Output of a DFT surrogate for real and hypothetical materials (not first-principles results).

rhombohedral AgBe2GaO4 in No. 166 / an ML model of a calculation of effective masses (r2SCAN on HSE06's structure, without spin-orbit coupling) / average hole effective mass: 1.46 m0
TaTlCu9AgTe2S6 in P-1 / ML-r2SCAN / hole effective mass mp*: 1.19 m0
tetragonal LiCu2TaS4 in No. 111 / ML-r2SCAN / hole effective mass mp*: 1.28 m0
monoclinic Zn5(SO3)2(SO4)(OH)4·2H2O in No. 11 / ML-r2SCAN+U / hole effective mass mp*: 5.3 m0
orthorhombic barium cobaltite in No. 35 / ML-r2SCAN+U / hole effective mass mp*: 4.6 m0
monoclinic CdAg2TiF8 in No. 10 / ML-r2SCAN / hole effective mass mp*: 7.7 m0
monoclinic LaAgTeSe in No. 4 / ML-r2SCAN+rVV10 / hole effective mass mp*: 0.51 m0
rhombohedral Rb2ScPu3O12 in No. 161 / ML-r2SCAN / hole effective mass mp*: 10.3 m0
MgBr2 in P-3m1 / ML-r2SCAN+rVV10 / hole effective mass mp*: 1.72 m0
triclinic Li2MnSi4O10 in No. 2 / ML-r2SCAN+U / hole effective mass mp*: 28.5 m0
monoclinic C11H21NO7 in No. 8 / ML-r2SCAN+rVV10 / hole effective mass mp*: 9.7 m0
tetragonal MgMnTe2 in No. 122 / ML-r2SCAN+rVV10 / hole effective mass mp*: 1.50 m0
KEuAsO4 in P21/m / ML-r2SCAN+U / hole effective mass mp*: 34 m0
Mg3Zn2O5 in I4/mmm / ML-r2SCAN / hole effective mass mp*: 1.19 m0
tetragonal lutetium tellurate in No. 136 / ML-r2SCAN / hole effective mass mp*: 2.06 m0
triclinic Ge27H24FeN2 in No. 1 / ML-r2SCAN+rVV10 / hole effective mass mp*: 4.7 m0